A fitted model's guesses for possibly hypothetical materials:

Formula & Space group & Method & Phonon free energy F_ph(100 K) [meV per atom] \\
\hline
Cu₂In₂O₅ & Pna2₁ & ML-r2SCAN & 58.7 \\
Pt₂Ir₂YBa & Fd3̄m & ML-r2SCAN & 12.0 \\
Fe₂SrGe₂ & I4/mmm & ML-r2SCAN & 25.8 \\
MoSn₂Ni₂Sc₄O₁₂ & P2₁2₁2₁ & ML-r2SCAN & 61.8 \\
CoFe3O6 & R3 & ML-r²SCAN+U & 71.3 \\
K2LiLuAs2 & Ibam & ML-r²SCAN+rVV10 & 21.3 \\
MnH2As2O7 & C2/c & ML-r²SCAN+U & 110.8 \\
Ti₄C₃P & Pm3̄m & ML-r2SCAN & 72.5 \\
BeMgTe₂ & I4̄2d & ML-r2SCAN & 34.4 \\
LaAuSn & F-43m & ML-r2SCAN & 8.6 \\
K₂Se₂O₇ & C2/c & ML-r2SCAN & 61.5 \\
Mg₅Te₄Se & Immm & ML-r²SCAN+rVV10 & 19.9 \\
PtScSb & F4̄3m & ML-r2SCAN & 25.0 \\
AgYSnAs₂S & Cmcm & ML-r2SCAN & 18.9 \\
BiSb₇Te₁₂ & C2/m & ML-r²SCAN+rVV10 & 5.5 \\
BeBa₂TeO₆ & P2₁ & ML-r2SCAN & 65.5 \\
Fe4IrRu3 & P4/nmm & ML-r2SCAN & 32.4 \\
Li₃GaF₆ (trilithium hexafluorogallate) & P2₁/c & ML-r2SCAN & 56.9 \\
Ru₄Yb & C2/m & ML-r2SCAN & 22.9 \\
FeDyLaBa₃O₁₂ & Pc & ML-r²SCAN+U & 51.4 \\
BaSbF₅ & Pbcm & ML-r2SCAN & 35.5 \\
Sn₃PdSr & I4mm & ML-r2SCAN & 10.7 \\
RuAsO₄ & P2₁/c & ML-r2SCAN & 76.4 \\
YSb7Te12 & C2/m & ML-r²SCAN+rVV10 & 6.4 \\
Bi₆Sn₂Ni₃Sb₆ & Pa3̄ & ML-r2SCAN & 11.3 \\
AgGaAl₈Sc₂Mg₆ & I4/mmm & ML-r2SCAN & 34.9 \\
CuBa₁₀B₅N₁₂ & Pnma & ML-r²SCAN+rVV10 & 62.8 \\
Ba2SrWO6 & C2/m & ML-r2SCAN & 48.1 \\
SnBa₄Te₅ & R3̄m & ML-r²SCAN+rVV10 & 3.2 \\
NASICON-type lithium iron(III) phosphate & - & ML-r²SCAN+U & 89.1 \\
U₂Rb₂S₅ & Cmce & ML-r²SCAN+rVV10 & 23.4 \\
Fe₃In₃Ti₂Sc₂S₄ & P6̄m2 & ML-r2SCAN & 34.3 \\